Estimates for ideal, clean interfaces

We ran surrogate r2SCAN+rVV10 on an orthorhombic strontium stannate (010)/tetragonal copper cadmium tin sulfide (001) stack and found that its separation work is 0.78 J/m². We ran surrogate r2SCAN+rVV10 on a fcc silver(100)/hexagonal scandium monotelluride (101̄1) stack and found that its separation work is 1.65 J/m². When a tetragonal Nb₅Ge₃(110)/cubic MgPd(110) stack is calculated with surrogate r2SCAN+rVV10, the separation work is 2.79 J/m². We ran surrogate r2SCAN+rVV10 on Pm-3m HoTl(110) on Pca21 HfO2(100) (remark: this method failed a lab check: work of separation) and found that its separation work is 1.71 J/m². We ran surrogate r2SCAN+rVV10 on a hexagonal Nb₄AlC₃(0001)/cubic LaCd(100) stack and found that its separation work is 2.64 J/m². When a cubic yttrium dihydride (111)/MoSi2-type OsAl₂(101) stack is calculated with surrogate r2SCAN+rVV10 (remark: this method failed a lab check: work of separation), the separation work is 1.93 J/m². When a cubic lithium antimonide (110)/orthorhombic beryllium silicon nitride (010) stack is calculated with surrogate r2SCAN+rVV10, the separation work is 1.28 J/m². We ran surrogate r2SCAN+rVV10 on a cubic hafnium nitride (100)/silica(001) (P4₁2₁2) stack (remark: this method failed a lab check: work of separation) and found that its separation work is 2.17 J/m². We ran surrogate r2SCAN+rVV10 on a rhombohedral RbTmS₂(101̄1)/rhombohedral KYS₂(101̄1) stack and found that its separation work is 1.19 J/m². When a tetragonal chromium dioxide (101)/orthorhombic palladium monosilicide (011) stack is calculated with surrogate r2SCAN+rVV10, the separation work is 2.3 J/m². When a tetragonal zirconium trialuminide (001)/hexagonal molybdenum mononitride (101̄0) stack is calculated with surrogate r2SCAN+rVV10, the separation work is 3.7 J/m². We ran surrogate r2SCAN+rVV10 on a cubic lanthanum monotelluride (100)/orthorhombic K₂PtS₂(001) stack (remark: this method failed a lab check: work of separation) and found that its separation work is 0.26 J/m². When a cubic AuZn(110)/orthorhombic disilicon dinitride oxide (010) stack is calculated with surrogate r2SCAN+rVV10 (remark: this method failed a lab check: work of separation), the separation work is 1.51 J/m². When Im-3m K(111) on P63/mmc Be(0001) is calculated with surrogate r2SCAN+rVV10, the separation work is 1.18 J/m². When hafnium germanate (112) (scheelite type) covered by lanthanum(001) is calculated with surrogate r2SCAN+rVV10 (remark: this method failed a lab check: a work of adhesion's change between two substrates), the ideal work of separation (W_sep) is 2.82 J/m². When Rh(111) on CaWO4(001) (scheelite structure) is calculated with surrogate r2SCAN+rVV10 (remark: this method failed a lab check: a work of adhesion's change between two substrates), the ideal work of separation (W_sep) is 0.81 J/m². When P63/mmc Hf2S(0001) on C2/c GdNbO4(110) is calculated with surrogate r2SCAN+rVV10 (remark: this method failed a lab check: work of separation), the separation work is 2.15 J/m². When a cubic scandium monosulfide (100)/cubic sodium fluoride (100) stack is calculated with surrogate r2SCAN+rVV10 (remark: this method failed a lab check: work of separation), the separation work is 0.26 J/m². We ran surrogate r2SCAN+rVV10 on I41/amd LuPO4(100) on P63/mmc YCuO2(10-10) and found that its separation work is 0.74 J/m². We ran surrogate r2SCAN+rVV10 on a L12 NbIr₃(111)/cubic rhodium silicide (100) stack and found that its separation work is 4.19 J/m². When a C15 ZrW₂(110)/hexagonal aluminum nitride (112̄0) stack is calculated with surrogate r2SCAN+rVV10 (remark: this method failed a lab check: work of separation), the separation work is 2.83 J/m². When Pd(111) on ZrC(110) (rock salt structure) is calculated with surrogate r2SCAN+rVV10 (remark: this method has passed no lab check, and failed one on pairs that react), the ideal work of separation (W_sep) is 4.5 J/m². We ran surrogate r2SCAN+rVV10 on a D03 triiron silicide (111)/hexagonal Ta₃AlC₂(0001) stack and found that its separation work is 4.61 J/m². We ran surrogate r2SCAN+rVV10 on a cubic dysprosium dihydride (111)/hexagonal zinc sulfide (0001)A stack (remark: this method failed a lab check: work of separation) and found that its separation work is 1.19 J/m². When P21/m MoTe2(001) on R-3 ZnSnF6(01-12) is calculated with surrogate r2SCAN+rVV10 (remark: this method failed a lab check: work of separation), the separation work is 0.18 J/m². We ran surrogate r2SCAN+rVV10 on a L12 trinickel silicide (111)/bcc tantalum(111) stack and found that its separation work is 4.97 J/m². We ran surrogate r2SCAN+rVV10 on a δ-Ni₂Si(001)/tetragonal zirconia(100) stack (remark: this method failed a lab check: work of separation) and found that its separation work is 1.74 J/m². We ran surrogate r2SCAN+rVV10 on a rhombohedral manganese titanate (0001)/hexagonal tungsten diselenide (0001) stack and found that its separation work is 0.47 J/m². When a C15 YPt₂(110)/CsCl-type YbIn(110) stack is calculated with surrogate r2SCAN+rVV10, the separation work is 3.01 J/m². When Ta-terminated ditantalum boride (001) (CuAl2 type) covered by gold(111) is calculated with surrogate r2SCAN+rVV10 (remark: this method has passed no lab check, and failed one on pairs that react), the ideal work of separation (W_sep) is 4.06 J/m². When Imm2 Cu2GeTe3(101) on R-3m RbLaO2(0001) is calculated with surrogate r2SCAN+rVV10 (remark: this method failed a lab check: work of separation), the separation work is 0.4 J/m². We ran surrogate r2SCAN+rVV10 on Ti(0001) on CdF2(111) (fluorite structure) (remark: this method failed a lab check: a work of adhesion's change between two substrates) and found that its ideal work of separation (W_sep) is 3.17 J/m².